Surrogate-model predictions

## diamond-cubic carbon (Fd-3m), migration of the Cr interstitial, q=0
surrogate r²SCAN results
migration barrier: 2.87 eV

## zinc-blende gallium monophosphide (F-43m), V_Ga-mediated Si_Ga diffusion, q=-2
ML-r²SCAN results
migration barrier: 2.5 eV

## fluorite-type calcium difluoride (Fm-3m), migration of the Mo interstitial, q=+1
surrogate r²SCAN results
migration barrier: 2.09 eV

## 4H-carborundum (P63mc), V_C-mediated Ba_C diffusion, q=-2
surrogate r²SCAN results
migration barrier: 4.64 eV

## rhombohedral lithium metatantalate (R3c), migration of the Na interstitial, q=+1
ML-predicted r²SCAN results
migration barrier: 1.44 eV

## ZrO2 (P21/c), N migration by the interstitial mechanism, monoclinic, charge +1
surrogate HSE results
migration barrier: 2.55 eV

## zinc-blende boron nitride (F-43m), migration of the La interstitial, q=+3
ML-predicted r²SCAN results
migration barrier: 3.05 eV

## orthorhombic disilicon dinitride oxide (Cmc21), migration of the Pd interstitial, q=+2
surrogate HSE results
migration barrier: 0.54 eV

## In2O3 (Ia-3), H migration by the interstitial mechanism, bixbyite, charge -1
estimated r²SCAN results
migration barrier: 1.43 eV

## bixbyite yttrium sesquioxide (Ia-3), migration of the F interstitial, q=+1
ML-estimated r²SCAN results
migration barrier: 2 eV

## rutile tin(IV) oxide (P42/mnm), migration of the H interstitial, q=-1
ML-predicted r²SCAN results
migration barrier: 0.76 eV

## ordered ferroelectric Hf0.5Zr0.5O2 (Pc), migration of the N interstitial, q=+5
estimated r²SCAN results
migration barrier: 1.6 eV

## monoclinic hafnium(IV) oxide (P21/c), migration of the Mg interstitial, q=0
ML-r²SCAN results
migration barrier: 2.23 eV

## diamond-cubic germanium (Fd-3m), V_Ge-mediated Se_Ge diffusion, q=+1
ML-predicted r²SCAN results
migration barrier: 1.37 eV

## rutile titanium(IV) oxide (P42/mnm), migration of the Sb interstitial, q=-1
estimated r²SCAN results
migration barrier: 1.08 eV

## wurtzite beryllium monoxide (P63mc), migration of the Br interstitial, q=-1
estimated r²SCAN results
migration barrier: 1.88 eV

## MgO (Fm-3m), Sb migration by the vacancy mechanism, rock-salt, on Mg's site, paired with a vacancy of Mg, charge -1
ML-predicted r²SCAN results
migration barrier: 2.76 eV

## bixbyite scandium sesquioxide (Ia-3), migration of the Fe interstitial, q=+3
ML-r²SCAN results
migration barrier: 1.53 eV

## diamond-cubic elemental silicon (Fd-3m), V_Si-mediated In_Si diffusion, q=-2
ML-predicted r²SCAN results
migration barrier: 1.93 eV

## Ag (Fm-3m), Sn migration by the vacancy mechanism, fcc, on Ag's site, paired with a vacancy of Ag
ML-r²SCAN results
migration barrier: 0.64 eV

## ZnO (P63mc), Ru migration by the interstitial mechanism, wurtzite, charge +2
ML-HSE results
migration barrier: 1.55 eV

## corundum aluminum(III) oxide (R-3c), migration of the Ge interstitial, q=+2
ML-predicted r²SCAN results
migration barrier: 2.43 eV

## zinc-blende aluminium arsenide (F-43m), migration of the S interstitial, q=0
estimated HSE results
migration barrier: 1.13 eV

## zinc-blende ZnSe (F-43m), V_Zn-mediated Hf_Zn diffusion, q=0
ML-r²SCAN results
migration barrier: 1.61 eV